Estimates, from a fitted model

# ML-estimated band gap [eV]; ML-estimated formation enthalpy [eV atom⁻¹]; ML-estimated coefficient of thermal conductivity [W/(m K)]
La2CuZnS5 = 2.0, -1.7, 1.2
KCs2YBr6 (space group P2_1/c, No. 14) = 5.3, -2.2, 0.54
EuNClO = 2.7, -2.2, 3.1
Na2In2Te6Ge = 1.5, -0.51, 0.69
Sr2Zn3Sb2O2 = 1.0, -1.4, 1.6
Cu3Cr0.7W0.3O6 = 1.6, -1.2, 2.4
K2Pt0.9Zn0.1Cl6 = 2.1, -1.4, 0.9
MgZnSnO4 = 4.0, -2.3, 7.0
AgCe3PbS6 = 1.8, -1.8, 0.9
Ba3In2B6O15 (space group Ia-3, No. 206) = 3.9, -2.8, 2.8
Ba2Sn0.08Ge0.92P2 = 0.9, -1.0, 1.0
LiCdI3 = 3.3, -1.0, 0.49
Ba2FeAg1.674Cu0.186Se2O2 = 1.2, -1.6, 1.3
MgGeTeO6 = 4.5, -1.9, 8
Sr0.92Ba0.08SiN2 = 4.2, -1.4, 3.9
Ba6Sc6Ni3Ru4O26 = 1.2, -2.7, 2.0
Ba8TiNi3Te3O22 = 3.1, -2.4, 2.1
LiCu3GeS4 (space group P-43m, No. 215) = 2.2, -0.60, 2.0
B0.98V0.02F3 = 5.3, -3.0, 3.9
Sr2GaNbS6 = 1.8, -1.6, 0.8
Zn3SmInS6 = 2.6, -1.2, 1.3
H2Ru6O13 = 0.58, -1.1, 6.4
CeS0.75O1.25 = 2.4, -3.2, 4.0
Sr3Ag2(GeS4)2 = 2.7, -1.2, 0.67